Compound; Theory; Remark; Result
a-(Ta2O5)0.46(SiO2)0.54; ML-r2SCAN with HSE06's shift; "a learned potential made the glass; this method failed a lab check"; estimated E_Tauc 5.0 eV
Ti3Cu4 contact to ZnS(110); ML-DFT (r2SCAN); -; interface energy E_int -0.4 J m-2